Properties predicted by machine learning for materials that may not exist

cubic Sr3SnO(100) contact on tetragonal ZrO2(001); ML-r2SCAN+rVV10 with HSE06 band edges (remark: this method failed a lab check); n-SBH 0.88 eV
cubic Ba3SnO(100) contact on cubic PbTe(111); ML-r2SCAN+rVV10 with HSE06 band edges (remark: this method failed a lab check); n-SBH -0.43 eV
cubic HoAs(100) contact on tetragonal SrWO4(001); ML-r2SCAN+rVV10 with HSE06 band edges (remark: this method failed a lab check; 4f levels left out); n-SBH 1.12 eV
I-4 Zr3Te(110) on P63/mmc BN(0001); ML-r2SCAN+rVV10 with HSE06 band edges (remark: this method failed a lab check); n-SBH 1.74 eV